Estimates for ideal, clean interfaces

1. Ag(100) with a Zr2Ni(110) overlayer: surrogate r2SCAN+rVV10 work of separation 2.69 J/m²
2. CaSe(100) with a SiC(110) [F-43m] overlayer: surrogate r2SCAN+rVV10 work of separation 0.63 J/m²
3. YbHg(100) with a NbP(001) overlayer: surrogate r2SCAN+rVV10 work of separation 2.9 J/m²
4. rhombohedral Al2O3(0001) with a NbPd3(112) overlayer: surrogate r2SCAN+rVV10 (remark: this method failed a lab check: work of separation) work of separation 1.72 J/m²
5. P42/mnm MnF2(100) on Pm-3m ScF3(110): surrogate r2SCAN+rVV10 work of separation 0.93 J/m²
6. P4/mmm FePt(001) on Fm-3m CoSi2(111): surrogate r2SCAN+rVV10 work of separation 3.96 J/m²
7. KF(100) with a BAs(110) overlayer: surrogate r2SCAN+rVV10 work of separation 0.28 J/m²
8. Ti(10-11) with a TbAs(100) overlayer: surrogate r2SCAN+rVV10 work of separation 2.59 J/m²
9. TaN(10-11) [P-6m2] with a body-centered cubic W(111) overlayer: surrogate r2SCAN+rVV10 work of separation 5.38 J/m²
10. Pd3P2S8(0001) with a β-Co(100) overlayer: surrogate r2SCAN+rVV10 (remark: this method failed a lab check: work of separation) work of separation 1.01 J/m²
11. Ru(10-10) with a PtSb(10-11) overlayer: surrogate r2SCAN+rVV10 work of separation 3.34 J/m²
12. Nb(100) with a Ni3B(001) overlayer: surrogate r2SCAN+rVV10 work of separation 5.33 J/m²
13. R-3m PdCoO2(0001) on Cmcm ScGe(010): surrogate r2SCAN+rVV10 work of separation 4.59 J/m²
14. RuSi(110) with a NiSb2(010) overlayer: surrogate r2SCAN+rVV10 (remark: this method failed a lab check: work of separation) work of separation 2.14 J/m²
15. I41/amd YVO4(100) on P-3m1 Ge2As2Te5(0001): surrogate r2SCAN+rVV10 work of separation 0.34 J/m²
16. DyNiSb(100) with a PbTe(100) overlayer: surrogate r2SCAN+rVV10 work of separation 1.44 J/m²